Estimated by a model fitted to DFT

According to ML-HSE06, the 1NN complex of Si on the N sublattice with B occupying one Ga site in hexagonal GaN has a binding energy for all-neutral constituents of 1.26 eV. According to estimated HSE06, Ba in interstitial configuration, q = +2 in germanium has a migration barrier of 1.38 eV. According to ML-predicted HSE06, the nearest-neighbour pair of Ga occupying one Zr site and the Ba-on-Zr substitution in monoclinic ZrO2 [P21/c] (remark: shallow levels aren't counted) has a 0/-1 level relative to the VBM of 0.84 eV. According to ML-estimated HSE06, the B_Hf-F_O complex in HfO2 [Pca21] has a binding energy with pair and constituents neutral of 5.37 eV.